* Mg3Al3In6Pt2 (C2/m): ML-r²SCAN plasma energy 5.04 eV